Estimated by a model fitted to DFT

P6/mmm FeSn(0001) on Cmcm BaPd(010) | estimated r2SCAN+rVV10 | W_sep 1.6 J/m2
P-6m2 LiPd(10-11) on Pbcm PbO(100) | estimated r2SCAN+rVV10 (remark: this method failed a lab check: work of separation) | W_sep 0.9 J/m2